Estimates, from a fitted model

ML-estimated band gap E_g [eV]:
RbP3Co3O11 | 3.66
RbScTe2O6 | 3.92
LiRb2BiCl6 | 3.33
Al3TlTe2S3 | 2.51
Sc6S6Bi2 | 0.52
Nd2VIrO6 | 0.56
Rb2Gd2As2Se9 (C2/m) | 1.57
Cs6Mn3ZnO10 | 1.85